Q: What does ML-r2SCAN give for Cs4SiC3N20 [P-1]?
A: The elastic shear modulus is 5.8 GPa.

Task: estimate the ML-r2SCAN result for Ni5MnGe3 [P63/mcm, no. 193].
Answer: elastic shear modulus 47.5 GPa

Task: estimate the ML-r2SCAN+U result for PdFeOF3 [P21].
Answer: elastic shear modulus 35.5 GPa

Q: What does ML-r2SCAN give for MgScCr4CoSi3 [I-4m2, no. 119]?
A: The elastic shear modulus is 69 GPa.

Q: What does ML-r2SCAN give for Fe4Pt3Au [P4/mmm, no. 123]?
A: The elastic shear modulus is 79 GPa.

Task: estimate the ML-r2SCAN+rVV10 result for La8GaAs4Br3 [C2/m, no. 12].
Answer: elastic shear modulus 30.6 GPa

Q: What does ML-r2SCAN+U+rVV10 give for YInP2O7 [C2/m, no. 12]?
A: The elastic shear modulus is 27.5 GPa.

Q: What does ML-r2SCAN give for EuZr2Mo2C5 [P63/mmc, no. 194]?
A: The elastic shear modulus is 138 GPa.

Q: What does ML-r2SCAN+rVV10 give for Zn3Ti2GeN6 [Cm]?
A: The elastic shear modulus is 70 GPa.

Task: estimate the ML-r2SCAN+rVV10 result for Ca4O3S [P2/c, no. 13].
Answer: elastic shear modulus 65 GPa

Task: estimate the ML-r2SCAN+rVV10 result for CuTiTeO6 [P312, no. 149].
Answer: elastic shear modulus 51 GPa

Q: What does ML-r2SCAN give for CsK3Cr2Au2O8 [P-1, no. 2]?
A: The elastic shear modulus is 14.3 GPa.

Task: estimate the ML-r2SCAN result for Ba11In5Si12Ge3As6 [Cmmm].
Answer: elastic shear modulus 29.1 GPa

Q: What does ML-r2SCAN+U give for MnSnGeO5 [C2/c, no. 15]?
A: The elastic shear modulus is 55 GPa.

Task: estimate the ML-PBEsol result for TmBeFe2 [R-3m, no. 166].
Answer: elastic shear modulus 50 GPa

Task: estimate the ML-r2SCAN result for YFe11Ga [P4/nmm, no. 129].
Answer: elastic shear modulus 57 GPa